Surrogate-model predictions

θ-Al2O3, Si_O-K_i complex by estimated HSE06 -> pair binding energy at total charge 0 1.05 eV
zinc-blende InP, substitutional As on the P site in the first coordination shell of a single Nb atom replacing In by surrogate HSE06 (remark: shallow levels aren't counted) -> ε(+2/+1) above the valence band maximum 0.7 eV